Ti2Zn4GaPN8 (space group P-4m2)
functional: ML-r2SCAN
estimated band gap: 1.54 eV